Source of all values: a machine-learned model estimating the named method's output, not calculations or measurements. Some random noise has been added.

Applied to a S–Cd defect pair (S_N–Cd_B) in h-boron nitride, ML-hybrid DFT (HSE06) gives the binding energy (positive if they attract) (between neutral defects) as about 6.7 eV.
With exchange and correlation described by ML-hybrid DFT (HSE06), the interstitial-to-cluster binding energy for the complex formed when the Ag interstitial joins the vacancy-dopant cluster Si3V in diamond-cubic Ge (Fd-3m) (remark: all defects neutral) is 3.69 eV.
At the ML-hybrid DFT (HSE06) level, the Eb for neutral defects (positive means attraction) for the Niᵢ-S_Si associate in diamond cubic Si (Fd-3m, cubic) is about 1.1 eV.
The predicted segregation energy per dopant atom for the YZn₃ (relaxed from COD 2106397)/Si(110) interface with the Ru interstitial (remark: an idealized interface), using ML-DFT (r2SCAN), is about -1.98 eV.
The association energy (positive means attraction) for neutral defects for the W–Ge complex (W$_\text{i}$–Ge$_\text{Si}$) in 3C-silicon carbide (F-43m), according to ML-hybrid DFT (HSE06), is 0.4 eV.
In the ML-DFT (r2SCAN) description of one Ta atom in an interstitial position at the YRh (relaxed from COD 2310893)/Si(100) interface (remark: an idealized interface), the best-site segregation energy is -2.5 eV.
For the binding energy Eb (energy released on pairing) for neutral pair from neutral constituents for the complex formed by F incorporated on the O sublattice and a Mo interstitial defect in rutile GeO2 (P4_2/mnm), the ML-hybrid DFT (HSE06) value is 0.0 eV.
The ML-DFT (r2SCAN) functional places the work of adhesion (energy per area to part the interface into relaxed surfaces, leaving the impurity where the energy is lower) for Nb(110)/Zr-terminated orthorhombic perovskite-type CaZrO₃(010) with 10.1 S atoms per square nanometre between film and substrate (remark: not checked against measurements) at 0.3 J/m2.
According to ML-hybrid DFT (HSE06), the E$_{bind}$ (positive means attraction) for neutral defects for Ta$_\text{i}$-Sr$_\text{Ti}$ in anatase titanium dioxide equals 4.64 eV.
ML-hybrid DFT (HSE06) puts the association energy (energy released on pairing, with all species neutral) for the nearest-neighbour pair of a single H adatom and one Na atom adsorbed on the sheet in 1L-WSe₂ at 1.2 eV.
For the (Be_{Zn} + Crᵢ) complex in wurtzite ZnO (P6₃mc, #186), the ML-hybrid DFT (HSE06) pairing energy (neutral pair from neutral constituents, > 0 is attractive) is about 1.3 eV.
System: Si on O's site next to interstitial Al in rhombohedral LaAlO3 (R-3c); functional: ML-hybrid DFT (HSE06); complex binding energy for neutral pair from neutral constituents (energy cost of separating the pair): 4.7 eV.
At the ML-hybrid DFT (HSE06) level, the binding energy for neutral defects (positive = bound) for the aluminum-titanium pair (AlSi–TiSi) in diamond cubic elemental silicon is about 0.4 eV.
Method: ML-DFT (r2SCAN); property: segregation energy; structure: a substitutional Al atom located at the Si(100)/a-Nb₂O₅ boundary (remark: an idealized interface; a learned potential made the glass); value: -1.7 eV.
[ML-r2SCAN+rVV10] The relaxed work of separation for a film of La(111) on Hf-terminated aluminium diboride-type HfB₂(0001) with 10.5 atoms of C per square nanometre at the interface (remark: this method has passed no lab check, and failed one on pairs that react) is 4.0 J/m2.
Method: ML-hybrid DFT (HSE06); property: binding energy (positive if they attract) (between neutral defects); structure: the ($\mathrm{Zn_{i}}$ + $\mathrm{N_{i}}$) complex in α-germanium; value: about 1.83 eV.
Using ML-DFT (r2SCAN), we find that the interfacial segregation energy for the Ir₂Si/Ge(111) interface with substitutional Te on the Ge site (remark: an idealized interface) is about -2.43 eV.
With ML-DFT (r2SCAN), the relaxed work of separation (cost per unit area of detaching the film, with the impurity on the more favourable face) for the Ba(110)/CuAl2-type Ta₂Si(112) interface with 8.4 atoms of B per square nanometre (remark: not checked against measurements) is 2.04 J/m2.
